Surrogate-model predictions

α-quartz SiO2, nearest-neighbour pair of substitutional C on the O site and Se occupying one O site by ML-HSE06 (remark: shallow levels aren't counted) => charge transition level (0/-1) below the conduction band minimum 2.62 eV
wurtzite AlN (P63mc), Ta on the Al site beside Li on the Al site by surrogate HSE06 (remark: shallow levels aren't counted) => transition level below conduction band (+2/+1) 5.42 eV